Estimates for ideal, clean interfaces

| formula | theory | remark | separation work [J m⁻²] |
|---|---|---|---|
| YbIn (110) with a CuAl (11$\bar{2}$) overlayer | ML-r²SCAN+rVV10 | - | 2.1 |
| Ga (111) with a Ca (100) overlayer | ML-r²SCAN+rVV10 | - | 2.12 |
| SrMg$_2$Bi$_2$ (0001) with a cubic CuI (110) overlayer | ML-r²SCAN+rVV10 | - | 0.49 |
| Zr$_3$AlN (010) with a MgPd (100) overlayer | ML-r²SCAN+rVV10 | - | 4.18 |
| AgInSe$_2$ (110) with a LiPd (0001) overlayer | ML-r²SCAN+rVV10 | this method failed a lab check: work of separation | 1.62 |
| PdTe$_2$ (0001) with a Co$_2$FeAl (111) overlayer | ML-r²SCAN+rVV10 | - | 3.08 |
| InAs (110) with a K$_3$Bi (0001) overlayer | ML-r²SCAN+rVV10 | - | 0.37 |
| Cmcm Nb2B3(010) on Pm-3n Cr3Si(100) | ML-r²SCAN+rVV10 | - | 5.45 |
| LaZn (110) with a Ti$_5$Si$_3$ (10$\bar{1}$1) overlayer | ML-r²SCAN+rVV10 | - | 2.57 |
| Pm-3m LaMg(110) on P42/mnm SnO2(110) | ML-r²SCAN+rVV10 | this method failed a lab check: work of separation | 3.23 |
| Fm-3m ZrN(100) on P6/mmm FeSn(10-10) | ML-r²SCAN+rVV10 | - | 1.7 |
| ScAlO$_3$ (100) with an In (110) overlayer | ML-r²SCAN+rVV10 | this method failed a lab check: work of separation | 0.87 |
| MgO (100) with a TaRu (111) overlayer | ML-r²SCAN+rVV10 | this method failed a lab check: work of separation | 1.29 |
| B$_6$P (10$\bar{1}$1) with a PdCu$_3$ (110) overlayer | ML-r²SCAN+rVV10 | this method failed a lab check: work of separation | 3.39 |
| MgSb$_2$O$_6$ (101) with an Au (110) overlayer | ML-r²SCAN+rVV10 | this method failed a lab check: work of separation | 0.79 |
| LaRu$_2$ (100) with a Mo$_2$B (001) overlayer | ML-r²SCAN+rVV10 | - | 4.19 |
| Fm-3m ScSe(100) on P-62m TaN(11-20) | ML-r²SCAN+rVV10 | - | 2.35 |
| P21/c MoO2(010) on R-3c InF3(01-12) | ML-r²SCAN+rVV10 | this method failed a lab check: work of separation | 1.51 |
| R-3m RbTbSe2(10-11) on P-3m1 CaCd2P2(10-11) | ML-r²SCAN+rVV10 | - | 0.59 |
| Mn$_2$Au (103) with a NiTe$_2$ (0001) overlayer | ML-r²SCAN+rVV10 | - | 1.46 |
| R-3 CaSnO3(10-14) on Amm2 BaTiO3(010) | ML-r²SCAN+rVV10 | - | 1.66 |
| TlBiTe$_2$ (0001) with a Re (10$\bar{1}$0) overlayer | ML-r²SCAN+rVV10 | this method failed a lab check: work of separation | 1.18 |
| P63/mcm Hf5Ge3(10-10) on P-421c Pd4Se(110) | ML-r²SCAN+rVV10 | - | 4.84 |
| F-43m NiMnSb(111) on P63/mmc Mg(0001) | ML-r²SCAN+rVV10 | - | 1.99 |